Estimates from a network trained on simulations for materials that may not exist

ML-hybrid DFT (HSE06) run on ordered Mg0.5Cd0.5O (C2/m, #12) finished: high-frequency relative permittivity = 3.92
ML-hybrid DFT (HSE06) run on CsMo2Br7 (I41/amd, #141) finished: high-frequency relative permittivity = 3.91
ML-DFT (r2SCAN) run on Ca6Mg2ZnSn3C6N2 (P1, #1) finished: high-frequency relative permittivity = 8.5
ML-DFT (r2SCAN) run on ordered Hf0.75Zr0.25CdTeO6 (P312, #149) finished: high-frequency relative permittivity = 4.00
ML-DFT (r2SCAN) run on InGeSiAs (I212121, #24) finished: r2SCAN electronic dielectric constant = 14.5
ML-hybrid DFT (HSE06) run on Co2P2O7 (P-1) finished: high-frequency relative permittivity = 3.07
ML-DFT (r2SCAN) run on Al2Zr2SnSi2O13 (P312) finished: r2SCAN electronic dielectric constant = 3.51
ML-r²SCAN and r²SCAN+rVV10 run on CaGeTe2 (Pm) finished: high-frequency relative permittivity = 12.8
ML-DFT (r2SCAN) run on SrCdB8O14 (Pm) finished: high-frequency relative permittivity = 2.82
ML-DFT (r2SCAN) run on KTaO3 (R3c, #161) finished: high-frequency relative permittivity = 4.66
ML-DFT (r2SCAN) run on ScIn(TaO4)2 (Pm) finished: high-frequency relative permittivity = 4.81
ML-hybrid DFT (HSE06) run on Ca2CoO3 (Pmmn, #59) finished: high-frequency relative permittivity = 3.89